Formula	Space group	Method	Predicted band gap Eg [eV]
Co3NiGe2O11	No. 15	ML-r2SCAN+U	0.6
ScSi2BiO7	Ibam	ML-r2SCAN+U	4.1
Cs5Br2Cl3	C2/m	ML-r2SCAN+rVV10	5.0
CuBaO2	No. 5	ML-r2SCAN+U	1.2
Ba2TiAs3	Cmcm	ML-r2SCAN+rVV10	0.0
O10H40Mn2N10S6Ge2	No. 2	ML-r2SCAN+rVV10	1.6
V4O5(PO4)2	No. 2	ML-r2SCAN+U	0.9
C13H12O2S2	No. 2	ML-r2SCAN+rVV10	2.4